Estimates only: a machine-learned model predicted what each named method would give, and no value below is a calculation or measurement. Some random noise has been added.

Our surrogate r2SCAN estimate of the work of separation for the interface between Ag(001) and Ti-ended Ti2SC(0001) (211 MAX structure) containing B at a dose of 6.9e14 cm^-2 (remark: not checked against measurements) is 2.3 J/m².
For the NiAl(110)/NbN(001) (rock salt structure) interface after the addition of H at a dose of 8.6e14 cm^-2 (remark: not checked against measurements), the surrogate r2SCAN film-substrate work of separation (including relaxation, with the impurity remaining on the surface where it is more stable) is about 0.5 J/m².
Method: surrogate r2SCAN; property: relaxed separation work; structure: an interface holding N at 5.6 atoms per nm² between Ca(111) and ScB2(10-11) (aluminium diboride structure) (remark: not checked against measurements); value: 2.7 J/m².
If you need the relaxed adhesion energy (work per area to split the interface, minimized over which surface keeps the impurity) for Pd(001) in contact with RuO2(100) (rutile structure) across an interface containing 10.8 atoms of S per square nanometre (remark: this method has passed no lab check, and failed one on pairs that react), surrogate r2SCAN+rVV10 gives 0.8 J/m2.
The surrogate r2SCAN+rVV10 functional places the relaxed separation energy per unit area for an interface holding H impurities at 9.6e14 cm⁻² between Fe(110) and Zr-ended aluminium diboride-type ZrB2(0001) (remark: this method has passed no lab check, and failed one on pairs that react) at about 3.2 J/m².
When an interface holding O at a dose of 9.8e14 cm^-2 between In(101) and HfO2(101) (tetragonal zirconia structure) (remark: not checked against measurements) is treated with surrogate r2SCAN, the work of separation is 1.1 J/m2.
[surrogate r2SCAN+rVV10] The relaxed separation work for Ta(110) on C54-type TiSi2(010) with B at a coverage of 0.19 ML between them (remark: this method has passed no lab check, and failed one on pairs that react) is about 4.4 J/m².
The short answer is that the surrogate r2SCAN+rVV10 work of separation after relaxation for Ru(0001) on X1 oxyorthosilicate-type La2SiO5(-101) with 2.8 atoms/nm² of F between them (remark: this method failed a lab check: a work of adhesion's change between two substrates) is about 1.54 J/m2.
As for TiN(001) on MoB(112) (α-MoB structure) with Mn at 6.5 atoms per nm² trapped beneath the film (remark: this method has passed no lab check, and failed one on pairs that react), the relaxed work of separation (cost per unit area of detaching the film, with the impurity on the more favourable face) with surrogate r2SCAN+rVV10 comes out at 3.4 J/m2.
The impurity-modified work of separation that surrogate r2SCAN assigns to the Ag(111)/W2C(111) (ζ-Fe2N structure) boundary decorated with 0.62 ML of S (remark: not checked against measurements) is 0.55 J/m2.
Surrogate r2SCAN+rVV10 puts the relaxed film-substrate work of separation for CuAu(101) bonded to TiSi2(111) (C54 structure) with 8.9 Mg atoms per square nanometre in between (remark: this method has passed no lab check, and failed one on pairs that react) at about 1.9 J/m2.
Estimated relaxed work of adhesion for the Cu(111)-on-rutile-type IrO2(101) interface carrying O at 0.11 monolayer coverage (remark: not checked against measurements) (surrogate r2SCAN): 1.9 J/m2.
With exchange and correlation described by surrogate r2SCAN, the film-substrate work of separation (including relaxation, with the impurity remaining on the surface where it is more stable) for RuAl(110) deposited over 9.6 atoms/nm² of Zr on ScB2(10-11) (aluminium diboride structure) (remark: not checked against measurements) is 3.3 J/m².
